Properties predicted by machine learning for real and hypothetical materials (not calculations):

Task: estimate the ML-HSE06 + SOC result for the InGaAs (50% In)/CdMgTe (81.25% Cd) heterojunction (substrate: CdSe0.5Te0.5(001)).
Answer: estimated first layer's gap 0.172 eV

Q: What does ML-HSE06 + SOC give for the HgZnTe (62.5% Hg)/Hg0.6875Cd0.125Mg0.1875S0.0625Te0.9375 heterojunction (substrate: CdTe(001))?
A: The estimated first layer's gap is 0.251 eV.

Task: estimate the ML-HSE06 + SOC result for the GaAsSb (56.25% Sb)/InAlAs (87.5% In) heterojunction (substrate: InAs(001)).
Answer: estimated first layer's gap 0.344 eV

Q: What does ML-HSE06 + SOC give for the InGaAs (68.75% In)/In0.8125Ga0.1875As0.25P0.75 heterojunction (substrate: In0.5Ga0.5As(001))?
A: The estimated first layer's gap is 0.488 eV.

Q: What does ML-HSE06 + SOC give for the In0.125Al0.125Ga0.75N/AlGaN (50% Al) heterojunction (substrate: GaN(0001))?
A: The estimated first layer's gap is 2.92 eV.

Q: What does ML-HSE06 + SOC give for the MgTe/Hg0.5Mg0.5S0.25Te0.75 heterojunction (substrate: CdTe(110))?
A: The estimated first layer's gap is 2.89 eV.

Q: What does ML-HSE06 + SOC give for the ZnTe/GaAs0.0625P0.875Sb0.0625 heterojunction (substrate: GaSb(001))?
A: The estimated first layer's gap is 1.92 eV.

Task: estimate the ML-HSE06 + SOC result for the ZnO/AlGaN (87.5% Al) heterojunction (substrate: GaN(0001)).
Answer: estimated first layer's gap 2.46 eV

Q: What does ML-HSE06 + SOC give for the GeSn (12.5% Sn)/AlAs heterojunction (substrate: In0.625Ga0.375P(110))?
A: The estimated first layer's gap is 0.285 eV.

Q: What does ML-HSE06 + SOC give for Al0.875Ga0.125As0.0625P0.9375/Al0.125Ga0.875P on Al0.375Ga0.625P(001)?
A: The estimated first layer's gap is 2.17 eV.

Task: estimate the ML-HSE06 + SOC result for the Al0.5625Ga0.4375P0.6875Sb0.3125/SiGe (78.125% Ge) heterojunction (substrate: Ge(110)).
Answer: estimated first layer's gap 1.48 eV

Q: What does ML-HSE06 + SOC give for the InGaAs (68.75% In)/AlGaSb (37.5% Al) heterojunction (substrate: GaAs(001))?
A: The estimated first layer's gap is 0.515 eV.

Q: What does ML-HSE06 + SOC give for the Ge/Zn0.6875Mg0.3125S0.625Te0.375 heterojunction (substrate: InP(001))?
A: The estimated first layer's gap is 0.328 eV.

Task: estimate the ML-HSE06 + SOC result for the Sn/GaAs heterojunction (substrate: GaAs(001)).
Answer: estimated first layer's gap 0.317 eV

Task: estimate the ML-HSE06 + SOC result for the In0.125Al0.875As0.375P0.625/AlP heterojunction (substrate: GaP(001)).
Answer: estimated first layer's gap 1.80 eV

Task: estimate the ML-HSE06 + SOC result for the AlAsP (93.75% P)/GaAs heterojunction (substrate: AlP(001)).
Answer: estimated first layer's gap 2.18 eV

Q: What does ML-HSE06 + SOC give for Al0.1875Ga0.8125As/Si0.59375Ge0.40625 on GaAs0.25P0.75(001)?
A: The estimated first layer's gap is 1.58 eV.

Q: What does ML-HSE06 + SOC give for the Al0.625Ga0.375As0.9375Sb0.0625/InGaAs (50% In) heterojunction (substrate: Ge(110))?
A: The estimated first layer's gap is 1.73 eV.

Q: What does ML-HSE06 + SOC give for the MgS/MgSSe (18.75% Se) heterojunction (substrate: In0.482Al0.518As(001))?
A: The estimated first layer's gap is 4.10 eV.

Q: What does ML-HSE06 + SOC give for the Si0.125Ge0.78125Sn0.09375/SiGe (34.375% Ge) heterojunction (substrate: Si(110))?
A: The estimated first layer's gap is 0.209 eV.

Task: estimate the ML-HSE06 + SOC result for the AlGaSb (75% Al)/In0.125Al0.875As0.5Sb0.5 heterojunction (substrate: Zn0.125Mg0.875Se(110)).
Answer: estimated first layer's gap 0.81 eV

Q: What does ML-HSE06 + SOC give for the In0.1875Al0.0625Ga0.75As/InAlAs (25% In) heterojunction (substrate: InAs(001))?
A: The estimated first layer's gap is 0.316 eV.

Task: estimate the ML-HSE06 + SOC result for the GaAsSb (75% Sb)/InAsP (87.5% P) heterojunction (substrate: InP(001)).
Answer: estimated first layer's gap 0.64 eV

Q: What does ML-HSE06 + SOC give for the InGaAs (62.5% In)/In0.25Al0.75As0.375Sb0.625 heterojunction (substrate: InP(001))?
A: The estimated first layer's gap is 0.523 eV.